Surrogate-model predictions

estimated HSE06 gives the first-neighbour pair formed by the Ag-on-Hf substitution and the Ba-on-Hf substitution in monoclinic HfO2 (P21/c) a binding energy (attraction positive) for Ag_Hf(-2) + Ba_Hf(-2) → Ag_Hf–Ba_Hf(-4) of 0.11 eV.